Estimates, from a fitted model

ML-estimated band gap [electronvolts]:
Sb₂Ba₁.₅Pb₁.₅S₆ 1.74
CaZrO0.6S2.4 [Pnma] 2.43
Bi₁.₄₅La₂.₅₅Si₃O₁₂ 4.04
K₁.₈₄Na₀.₁₆PdBr₄ 1.72
EuTeI 1.12
SiNi₂HgS₄ 1.38
CaPdS₂ 1.10
Nb₂FeNO₅ 1.35
LiSi₁.₉₂Sn₀.₀₈N₃ 5.55
PdCdSnS4 1.49
Ag₂Ga₃CuSe₆ 1.67
Cu₁.₈Ag₀.₂ZnGeSe₄ 1.34
Dy₂O₄Sm 4.58
SnSe₁.₉S₀.₁ 1.22
KGeSbS₅ 2.28
Dy0.81Ca0.19MnO3 1.47
La₃LuS₆ [Pnnm] 2.09
Cs₃Sb₁.₅Au₀.₅Cl₉ 1.82
TbCu₃H₆I₃O₆ 1.93
RbSr2(TaO3)5 3.88
Nb2CdAs4S12 1.61
Ca0.9Sr0.1O 6.54
CeNb4O12 3.04
InCl₀.₄₅F₂.₅₅ 5.28
RbBa₂CsS₈ 2.76
Tb₀.₀₃Ho₀.₉₇CeAgS₃ 1.80
Tb₂IrPtO₇ 0.88
LiSrP₀.₉₅As₀.₀₅ 1.99
TbP₀.₀₂V₁.₉₈BiO₈ 2.62
CsZn₄Ga₅Se₁₂ 2.51
Na₂CdSn₂S₆ 2.61
Li₂Ga₂SiS₆ 4.07